Surrogate-model predictions

With ML-estimated r2SCAN+rVV10, we obtain for CoGa(110) (Pm-3m) on top of SnO2(110) (P4_2/mnm) (remark: this method failed a lab check: work of separation) a work of separation of 1.27 J/m². With ML-estimated r2SCAN+rVV10, we obtain for Pt(001) in contact with Ni2Si(210) (remark: this method has passed no lab check, and failed one on pairs that react) a work of separation of 4.45 J/m².